- LiSr3RuS6 in R-3c: ML-r²SCAN hole mass 2.00 m_e